Approximate values from a learned model for possibly hypothetical materials.

Q: What does ML-r2SCAN+U and HSE06 give for Ni2O5Sc2 [P-3]?
A: The static dielectric constant is 14.

Task: estimate the ML-DFT-r2SCAN result for rubidium magnesium fluoride (RbMgF3) [Pm-3m].
Answer: static dielectric constant 6.1

Q: What does ML-r2SCANh give for HfO4Sr2 [I4/mmm]?
A: The static dielectric constant is 43.

Q: What does ML-DFT-r2SCAN give for ordered ZnTe0.5S0.5 [R3m]?
A: The static dielectric constant is 10.